Learned estimates of DFT results for materials that may not exist:

[ML-r²SCAN+rVV10] C5H6Br2N2O2 (P21): E(VB) − E(VB−1) = 0.001 eV